# Learned estimates of DFT results for possibly hypothetical materials (not first-principles results)

Crystal	Symmetry	System	Functional	Remark	Result
GaAs0.5Sb0.5/In0.25Al0.75As0.4375Sb0.5625 on In0.625Al0.375As(001)	-	-	ML-HSE06 + SOC	this method failed a lab check	electron barrier from the first layer into the second 0.57 eV
Ta5B6/InAlAs2 (001)	-	-	ML-r2SCAN	-	interface energy 1.75 J/m²
Nd2GeO5	Pnnm, No. 58	(110) surface plane	ML-r2SCAN	4f levels left out	ionization potential 5.97 eV
Si0.25Ge0.6875Sn0.0625/Si1−xGex (x = 0.34375) heterojunction grown on Si(110)	-	-	ML-HSE06 + SOC	this method failed a lab check	hole barrier from the first layer into the second 0.60 eV
ZrGa/ZnO (10-10)	-	-	ML-r2SCAN with HSE06 band edges	this method failed a lab check	electron barrier -0.27 eV
Sc4In2IrWO2	P4/mmm	-	ML-r2SCAN	-	plasma frequency 3.37 eV
CaxPb1−xTiO3 (x = 0.5)/AgNbO3 heterojunction grown on SrTiO3(001)	-	-	an ML model of a dielectric-dependent hybrid + SOC	this method failed a lab check	hole barrier from the first layer into the second 0.52 eV
AuCu3/Ge (111)	-	-	ML-r2SCAN with HSE06 band edges	this method failed a lab check	electron barrier 0.65 eV